formula & method & remark & Schottky barrier Φn [eV] \\
\hline
MgAg/β-Ga₂O₃(100) Schottky contact & ML-r2SCAN with HSE06 band edges & this method failed a lab check & 0.09 \\